Machine-learning estimates, not calculations

Compound, Theory, Remark, Work of separation [J m⁻²]
YIr2(110)/CaCl2(010) interface, surrogate r²SCAN+rVV10, this method failed a lab check: work of separation, 1
TiAl(101) on WC-ended W2C(110) (ζ-Fe2N structure), surrogate r²SCAN+rVV10, "this method has passed no lab check, and failed one on pairs that react", 4.1
Ti2AlC(0001)/GaSb(110) interface, surrogate r²SCAN+rVV10, this method failed a lab check: work of separation, 2.8
In(101)/BaZnO2(01-12) interface, surrogate r²SCAN+rVV10, this method failed a lab check: work of separation, 0.9
NiAl(110) on ReO3(110) (rhenium trioxide structure), surrogate r²SCAN+rVV10, "this method has passed no lab check, and failed one on pairs that react", 1.2
Cr3C2(101)/SnSe(010) [Cmcm] interface, surrogate r²SCAN+rVV10, this method failed a lab check: work of separation, 1.8
V2C(110)/MoSe2(0001) interface, surrogate r²SCAN+rVV10, this method failed a lab check: work of separation, 1.8
P4/mbm Ta3B2(100) on P42/mnm MgF2(110), surrogate r²SCAN+rVV10, this method failed a lab check: work of separation, 0.9
Y2C(0001)/ScCl3(0001) interface, surrogate r²SCAN+rVV10, this method failed a lab check: work of separation, 1.3
Rh(111) deposited on YTaO4(−111), surrogate r²SCAN+rVV10, this method failed a lab check: a work of adhesion's change between two substrates, 1.2
Cu2HgSiSe4(010)/Ag2ZnSiS4(010) interface, surrogate r²SCAN+rVV10, -, 0.7
Ar(100)/PtP2(100) interface, surrogate r²SCAN+rVV10, -, 0.1